Estimates for ideal, clean interfaces

LiCl(100) [Fm-3m] grown on MgTe(10-10) [P63mc]
functional: estimated r²SCAN+rVV10
work per unit area to separate the interface into two free surfaces: 0.32 J/m^2